Machine-learning estimates, not calculations

HfZrO4 (Pc), W on Hf's site next to interstitial Cu, an ordered alloy
functional: estimated HSE06
remark: shallow levels aren't counted
transition level above valence band (+2/+1): 3.27 eV

low quartz (SiO2), nearest-neighbor pair of a F_i interstitial and the Si vacancy
functional: surrogate HSE06
remark: shallow levels aren't counted
energy of the -1/-3 transition above the valence band top: 5.03 eV

rhombohedral LaAlO3, P on La's site next to S on O's site
functional: surrogate HSE06
remark: shallow levels aren't counted
transition level above valence band (+2/0): 3.21 eV

4H-SiC, Si on the C site paired with a Co_i interstitial
functional: ML-predicted HSE06
remark: shallow levels aren't counted
+1/0 level relative to the VBM: 2.58 eV